Read every value below as a machine-learned estimate of what the stated method would give, not as a calculation or measurement. Some random noise has been added.

Checked the estimated r2SCAN+rVV10 work of separation after relaxation for the NiAl(110)/WB(112) junction incorporating an amount of Cl equivalent to 0.55 ML (remark: this method has passed no lab check, and failed one on pairs that react) and got 0.7 J/m^2.
The table lists the estimated r2SCAN relaxed separation energy per unit area for Pd(001) on CdF2(111) with Cl at a coverage of 0.53 ML trapped beneath the film (remark: not checked against measurements) as 0.3 J/m^2.
Result for the Pt(111)/LaInO3(001) interface after the addition of Cr at 3/4 monolayer coverage (remark: this method failed a lab check: a work of adhesion's change between two substrates), estimated r2SCAN+rVV10 level, relaxed adhesion energy (work per area to split the interface, minimized over which surface keeps the impurity): 2.88 J/m^2.
The estimated r2SCAN prediction for the work of adhesion (energy per area to part the interface into relaxed surfaces, leaving the impurity where the energy is lower) of the Cr(110)/Sn-terminated Zr2SnC(0001) interface after the addition of S at an areal density of 6.1 nm^-2 (remark: not checked against measurements) is 0.13 J/m^2.
Result for an overlayer of Rh(111) on LaAlO3(10-14) with 8.2 Cl atoms per square nanometre at the buried interface (remark: not checked against measurements), estimated r2SCAN level, relaxed separation work (lower of the values for leaving the impurity on the film or on the substrate): 0.2 J/m^2.
In this work, the relaxed work of separation (impurity left on the energetically preferred surface) for Cr(110) on PbWO4(101) with O impurities at 1.0e15 cm⁻² trapped beneath the film (remark: this method failed a lab check: a work of adhesion's change between two substrates) at the estimated r2SCAN+rVV10 level is 0.4 J/m^2.
The estimated r2SCAN+rVV10 number for the work of adhesion (energy per area to part the interface into relaxed surfaces, leaving the impurity where the energy is lower) of the Pd(001)/β-silicon nitride-structured Si3N4(0001) junction incorporating 0.15 ML of O (remark: this method failed its lab check) is 2.08 J/m^2.
With exchange and correlation described by estimated r2SCAN+rVV10, the impurity-modified work of separation for the Re(0001)-on-La2SiO5(-101) interface carrying O impurities at 1.1e15 cm⁻² (remark: this method failed a lab check: a work of adhesion's change between two substrates) is 0.5 J/m^2.
The predicted relaxed separation work (lower of the values for leaving the impurity on the film or on the substrate) for the TiN(001)/TiSi-terminated Ti5Si3(0001) interface after the addition of a sheet density of 7.7e14 B atoms per cm² (remark: not checked against measurements), using estimated r2SCAN, is 1.9 J/m^2.
Checked the estimated r2SCAN relaxed separation work for an interface holding 6.0e14 B atoms per square centimetre between TiN(001) and ε-TaN-structured TaN(10-11) (remark: not checked against measurements) and got about 1.88 J/m^2.
The estimated r2SCAN+rVV10 relaxed adhesion energy (work per area to split the interface, minimized over which surface keeps the impurity) for Hf(0001) on Ta2C(01-11) with 9.6e14 atoms/cm² of C trapped beneath the film (remark: this method has passed no lab check, and failed one on pairs that react) is 3.8 J/m^2.
Applied to the Au(111)/TaSi2(11-21) junction incorporating B at an areal density of 13.0 nm^-2 (remark: not checked against measurements), estimated r2SCAN gives the relaxed film-substrate work of separation as 1.25 J/m^2.
Within the estimated r2SCAN+rVV10 approximation, the work of separation after relaxation for Sn(100) bonded to Pd2Si(11-21) with 1.08 ML of Cl in between (remark: this method has passed no lab check, and failed one on pairs that react) takes the value 1.1 J/m^2.
Q: What is the estimated r2SCAN+rVV10 relaxed work of separation for the AgMg(110)/LaScO3(100) junction incorporating 5.5e14 Cl atoms per square centimetre (remark: this method failed a lab check: a work of adhesion's change between two substrates)? A: 0.97 J/m^2.
The separation energy per unit area (after relaxation, impurity kept on the side that minimizes the energy) for the Cu(001)/RuB2(110) stack with 9.1 atoms/nm² of Cr between the layers (remark: this method has passed no lab check, and failed one on pairs that react), according to estimated r2SCAN+rVV10, is about 4.2 J/m^2.
